Machine-learning estimates for materials that may not exist.

| Crystal | Symmetry | System | Theory | Remark | Result |
|---|---|---|---|---|---|
| Ca2Cd2As2S(01-18) slab | R-3m | - | ML-r²SCAN+rVV10 | - | E_surf 0.71 J/m^2 |
| 51La2O3–49Sc2O3 glass (mol%) | - | - | ML-r²SCAN+rVV10 | a learned potential made the glass | ρ 5.31 g cm⁻³ |
| ZrVSi/ZnO(10-10) interface | - | - | ML-r²SCAN with HSE06 band edges | this method failed a lab check | n-type Schottky barrier height -0.20 eV |
| TmLu7Ni4O16 | P-1 | - | ML-r2SCAN | - | r2SCAN-BTE orientationally averaged lattice thermal conductivity at 300 K in the isotopically pure limit 6.5 W/m·K |
| potassium tetrahydroborate (KBH4) | P4_2/nmc | (001) surface, from the bulk band edges | ML-r2SCAN | - | VBM depth below vacuum 6.98 eV |
| Ag(110)–single-layer GaS interface | - | - | ML-r²SCAN+rVV10 | - | unrelaxed work of separation W_sep 0.50 J/m^2 |
| Ga2GeO4F2(201) slab | Pnma | - | ML-r2SCAN | - | E_surf 1.10 J/m^2 |
| GaAs0.5625P0.4375/GaP interface, (001) orientation, at the in-plane lattice constant of GaAs | - | - | ML-HSE06+SOC | this method failed a lab check | electron barrier from GaAs0.5625P0.4375 into GaP -0.24 eV |
| CaSi on O-terminated diamond(110) | - | - | ML-r²SCAN with HSE06 band edges | this method failed a lab check | n-type Schottky barrier height 2.20 eV |
| Y2C2S | C2/c | - | ML-PBEsol | - | intrinsic resistivity at 300 K 51 micro-ohm cm |
| Ca3Al2N4 | P21/c | (100) surface, from the bulk band edges | ML-HSE06 | - | VBM depth below vacuum 3.29 eV |
| La3B2Se4(101) slab | Immm | - | ML-r2SCAN | - | work function 3.44 eV |